Machine-learning estimates, not calculations

| Compound | Theory | Remark | Work of separation [J/m²] |
|---|---|---|---|
| Pm-3m LaZn(100) on F-43m BN(110) | surrogate r2SCAN+rVV10 | this method failed a lab check: work of separation | 1.8 |
| film of hexagonal Hf (0001) on delafossite PtCoO$_{2}$ (01$\bar{1}$2) | surrogate r2SCAN+rVV10 | - | 4.7 |
| film of anti-ThCr2Si2-type Gd$_{2}$BiO$_{2}$ (001) on cubic RuAl (100) | surrogate r2SCAN+rVV10 | - | 3.6 |
| film of body-centered cubic Na (110) on rhombohedral Ba$_{2}$NF (10$\bar{1}$4) | surrogate r2SCAN+rVV10 | this method failed a lab check: work of separation | 0.3 |
| film of NaCl-type LiI (100) on orthorhombic Sc$_{2}$Te$_{3}$ (001) | surrogate r2SCAN+rVV10 | - | 0.3 |
| film of Cu3Au-type NbIr$_{3}$ (100) on tetragonal SnO (001) | surrogate r2SCAN+rVV10 | this method failed a lab check: work of separation | 2.4 |
| P63/mmc Tm(0001) on Fm-3m ScB12(111) | surrogate r2SCAN+rVV10 | - | 4.9 |
| film of SiC (110) [F$\bar{4}$3m] on cubic Na$_{2}$S (110) | surrogate r2SCAN+rVV10 | - | 1 |
| film of fcc Cu (111) on bcc Cs (100) | surrogate r2SCAN+rVV10 | - | 0.8 |
| Cr (110)–δ-MoN-type MoN (10$\bar{1}$1) interface | surrogate r2SCAN+rVV10 | this method has passed no lab check, and failed one on pairs that react | 4 |
| Pmmn CuTe(001) on Im-3m Fe(110) | surrogate r2SCAN+rVV10 | - | 1.5 |
| film of hexagonal Tc (0001) on hexagonal MoC (11$\bar{2}$0) | surrogate r2SCAN+rVV10 | - | 4.9 |